Cs5SnP3 (P21/c) (temperature: 300) was studied in ML-r2SCAN+rVV10, where its lattice contribution to the thermal conductivity at 300 K (directional average, single isotope per element, r2SCAN + BTE) equals 0.31 W/(m K).
Within ML-r2SCAN, quasi-harmonic to first order, hexagonal Ni2AsS (#187) is found to have a r2SCAN-calculated average linear thermal expansivity at T = 300 K of 14 10⁻⁶/K.
Si(111) with a WNi4 overlayer was studied in ML-r2SCAN with HSE06 band edges (remark: this method failed a lab check), where its n-type Schottky barrier height equals 0.6 eV.
amorphous Si25Y6.4Mg3.2Al1.1O64.3 was studied in ML-r2SCAN+rVV10 (remark: a learned potential made the glass), where its energy of formation equals -3.1 eV per atom.